Estimates from a network trained on simulations for possibly hypothetical materials (not first-principles results).

1. Nb2Fe in I41/amd, (001) surface: ML-r2SCAN work function 4.13 eV
2. AgHf$_{2}$Re in Fm-3m, (110)-oriented surface: ML-RPBE adsorption energy of OH by RPBE -1.74 eV